Output of a DFT surrogate for known or invented materials (not first-principles results).

V6RhAu [Pm-3] was studied in ML-r²SCAN, where its energy of cohesion equals 4.8 eV/atom.
Within ML-r²SCAN, Ag4Pt4Hf [Fd-3m] is found to have an energy of cohesion of 4.9 eV/atom.
Within ML-r²SCAN, monoclinic RuOBr2 [C2/c] is found to have an energy of cohesion of 3.6 eV/atom.
Within ML-r²SCAN, tetragonal Rb5Tc3As4N [P-42m] is found to have an energy of cohesion of 3.4 eV/atom.
Within ML-r²SCAN+rVV10, orthorhombic ZnGaAsTe [Pmn2_1] is found to have an energy of cohesion of 3.0 eV/atom.
Within ML-r²SCAN+rVV10, rhombohedral Y4Sc8C9 [R-3] is found to have an energy of cohesion of 6.3 eV/atom.
SrAg4Zn5 [P4/mmm] was studied in ML-r²SCAN, where its energy of cohesion equals 2.1 eV/atom.
Within ML-r²SCAN, tetragonal Hf2VNi9 [P4/mmm] is found to have an energy of cohesion of 5.3 eV/atom.
hexagonal SrZrSb2 [P-6m2] was studied in ML-r²SCAN, where its energy of cohesion equals 4.1 eV/atom.
monoclinic BaMg2Si2 [P2_1/m] was studied in ML-r²SCAN, where its energy of cohesion equals 3.3 eV/atom.
Within ML-r²SCAN+rVV10, Cs6Bi4Pt3S6 [I213] is found to have an energy of cohesion of 3.5 eV/atom.
monoclinic Hf8TiW7O32 [P2_1] was studied in ML-r²SCAN, where its energy of cohesion equals 7.2 eV/atom.
Within ML-r²SCAN, rhombohedral TiRu4Ga3 [R-3m] is found to have an energy of cohesion of 5.3 eV/atom.
trigonal Rb2ScPd3Se6 [P-3m1] was studied in ML-r²SCAN, where its energy of cohesion equals 3.8 eV/atom.
Within ML-r²SCAN, tetragonal MnThN [P4/nmm] is found to have an energy of cohesion of 5.8 eV/atom.
tetragonal Mg4CrCu [I422] was studied in ML-r²SCAN, where its energy of cohesion equals 2.4 eV/atom.
tetragonal Nb4Au5Sn5 [I-4] was studied in ML-r²SCAN, where its energy of cohesion equals 4.3 eV/atom.
Within ML-r²SCAN+rVV10, monoclinic BiPa2S6 [C2/m] is found to have an energy of cohesion of 5.3 eV/atom.
orthorhombic ZrNH [Pmmn] was studied in ML-r²SCAN, where its energy of cohesion equals 5.5 eV/atom.
Within ML-r²SCAN+rVV10, rhombohedral Ce3Sc8Ti4O8N8 [R-3m] is found to have an energy of cohesion of 6.9 eV/atom.
Within ML-r²SCAN, monoclinic NaBaSbO5 [C2/c] is found to have an energy of cohesion of 4.3 eV/atom.
Within ML-r²SCAN+rVV10, trigonal LaCdPTe [P3m1] is found to have an energy of cohesion of 4.0 eV/atom.
Within ML-r²SCAN+rVV10, monoclinic KTaNb2O8 [C2/c] is found to have an energy of cohesion of 6.7 eV/atom.
orthorhombic La4NiSn3 [Pmm2] was studied in ML-r²SCAN, where its energy of cohesion equals 4.5 eV/atom.
Within ML-r²SCAN+rVV10, orthorhombic PdZnIn [Cmcm] is found to have an energy of cohesion of 3.3 eV/atom.
Within ML-r²SCAN, LaPt3Pd2 [P41] is found to have an energy of cohesion of 5.6 eV/atom.
rhombohedral Li3CuF6 [R-3] was studied in ML-r²SCAN, where its energy of cohesion equals 4.0 eV/atom.
Within ML-r²SCAN, hexagonal ScZr3N5 [P6_3/mmc] is found to have an energy of cohesion of 6.7 eV/atom.
SrB [Cmcm] was studied in ML-r²SCAN, where its energy of cohesion equals 4.2 eV/atom.
Within ML-r²SCAN, orthorhombic La4Cu5Ag [Amm2] is found to have an energy of cohesion of 3.9 eV/atom.
Within ML-r²SCAN, hexagonal GeNi2Cu3 [P6/mmm] is found to have an energy of cohesion of 4.2 eV/atom.
monoclinic CaSn2O5 [C2/c] was studied in ML-r²SCAN+rVV10, where its energy of cohesion equals 5.2 eV/atom.